| compound | space group | method | remark | result |
|---|---|---|---|---|
| Na0.5K0.5SbO3/CaSnO3 (substrate: SrTiO3(001)) | - | an ML model of a dielectric-dependent hybrid + SOC | this method failed a lab check | valence band offset (K0.5Na0.5SbO3 relative to CaSnO3) 0.04 eV |
| PbSn2 | C2/m, no. 12 | ML-r²SCAN | - | ρ(300 K) 21.6 μΩ-cm |
| Ag3SbS4 | Pmn2_1, no. 31 | ML-r²SCAN | - | electronic part of the relative permittivity at the r²SCAN level 7.82 |
| solid solution of iodine in ruthenium at a temperature of 700 K | - | ML-r²SCAN | - | ΔG_seg (bulk → GB) -1.42 eV |
| Cs5ICl4 | C2/m | ML-r²SCAN+rVV10 | - | electron band mass 0.43 m₀ |
| La5Bi3Br | P6_3/mcm, no. 193 | ML-r²SCAN+rVV10 | - | enthalpy of formation -1.29 eV atom⁻¹ |
| Sc2S3 | R-3 | ML-r²SCAN+rVV10 | - | isotopically pure average lattice thermal conductivity at 300 K (r2SCAN, BTE) 6.1 W/(m·K) |
| Mn3Ir5 | Cmmm, no. 65 | ML-r²SCAN | - | bare plasma frequency ω_pl 4.17 eV |